Approximate values from a learned model for real and hypothetical materials.

ML-r²SCAN gives NbV2Ag3 (P4/mmm) a shear modulus of 43.6 GPa.
ML-r2SCAN+rVV10 predicts that CsLi₂Ba₄P₃ (101̄2) (P3̄m1) has a work function of 2.17 eV.
ML-HSE06 with spin–orbit coupling gives the GaAs₁₋ₓSbₓ (x = 0.9375)/In₀.₉₃₇₅Al₀.₀₆₂₅As₀.₅P₀.₅ heterojunction (substrate: InAs(110)) (remark: this method failed a lab check) a hole barrier from the first layer into the second of 0.74 eV.
an ML model of a dielectric-dependent hybrid with spin–orbit coupling gives the BiGaO₃/SrₓPb₁₋ₓTiO₃ (x = 0.5) heterojunction (substrate: LSAT(001)) (remark: this method failed a lab check) a hole barrier from the first layer into the second of -0.28 eV.
ML-r²SCAN predicts that LiSrLa3FeO8 (Amm2) has a mean lattice thermal conductivity with one isotope of each element at 300 K by the Boltzmann equation in r2SCAN of 2.64 W/(m K).
ML-r2SCAN+rVV10 predicts that Sc6Zn3CoRh4 (I4/mmm) has a bulk modulus of 124 GPa.
ML-r²SCAN gives glassy Sn₂₉.₇Zr₃.₇O₆₆.₇ (remark: a learned potential made the glass) a static dielectric constant of 15.3.
ML-DD-RSH-CAM with spin-orbit coupling predicts that KZnAl2Te4 (Ama2) has a predicted band gap of 2.49 eV.
ML-r²SCAN gives RbSbClF₃ (P1̄) a hole mass of 6.7 m_e.
ML-r²SCAN predicts that Ba₆ZnGa (Amm2) has a plasma frequency of 1.42 eV.
ML-r²SCAN predicts that a dilute S solute in fcc Ni has a heat of solution from its element of 0.42 eV.
ML-r²SCAN gives Sc₈Ta₅S₃Cl₃O₁₄ (P4/mmm) a plasma frequency of 2.05 eV.
ML-r2SCAN+rVV10 with HSE06 band edges predicts that orthorhombic Cu₂SnTe₃(010) on cubic yttrium oxide (110) (remark: this method failed a lab check) has an electron barrier of 2.81 eV.
ML-r²SCAN gives Zr₂TiAuC (P4/mmm) a predicted band gap of 0.00 eV.
an ML model of the study of a defect (r2SCAN+rVV10, against HSE06's band edges) gives a scandium-on-titanium substitution (Sc_{Ti}) in Pb₂Ti₃O₈ (C2/m) (remark: further charges may be stable) a defect's formation energy in mid-gap, under the growth that favours it of -0.20 eV.
ML-r2SCAN+rVV10 predicts that a tetragonal actinium oxybromide (001)/hexagonal sodium arsenide (0001) junction (remark: this method failed a lab check) has a work of separation of 0.24 J/m².
ML-r2SCAN+rVV10 gives glassy Ti₃₂.₈Zr₇.₂O₂₀.₄N₃₉.₆ (remark: a learned potential made the glass) a density of 4.53 g/cm³.
ML-r2SCANh predicts that CdSr₃Ti₄O₁₂ (Pbcm) (remark: without LO-TO splitting) has a top optical phonon of 853 cm-1.
ML-r²SCAN predicts that the neutral platinum vacancy (V_{Pt}) in Mg₆PtAu₂ (P6̄2m) (Pt-rich) has a defect formation energy of 2.50 eV.
ML-r2SCAN+rVV10 gives the (301) surface of HgZn2Be2S5 (P21) a surface energy of 0.59 J/m2.
ML-r²SCAN gives NaPd₆Zn₂ (P4₂/mnm) an energy of formation of -0.31 eV/atom.
ML-r2SCAN with HSE06 band edges predicts that a nitrogen-on-sulfur substitution (N_{S}) in Li₄Zr₃S₈ (P4₁32) (remark: further charges may be stable) has a transition level above valence band (+1/0) of 0.50 eV.
ML-r²SCAN gives La₁₇Sn₆RuO₃₆ (P1) (temperature: 300) a mean lattice thermal conductivity with one isotope of each element at 300 K by the Boltzmann equation in r2SCAN of 2.29 W/(m K).
ML-r²SCAN predicts that an amorphous SiO₂/HfO₂ stack with an oxide layer whose cations are 75% titanium and 25% mercury (remark: a learned potential made the glass; this method failed a lab check; the HfO2 is largely crystalline) has a threshold shift of -0.425 V.